Surrogate-model predictions for real and hypothetical materials (not first-principles results).

CaLa$_2$O$_4$ (space group Fd-3m) (at a temperature of 300 K) was studied in ML-r2SCAN, where its heat capacity weighted anharmonic linewidth percent of frequency equals 2.81.